ML-DFT (r2SCAN) gives AlCuMg₂ (P4mm) a compression modulus of 64 GPa.